{"compound": "SrLaPd2P2", "space_group": "P-3m1", "method": "ML-r2SCAN meta-GGA", "reflectance at 450 nm [%]": 33.9}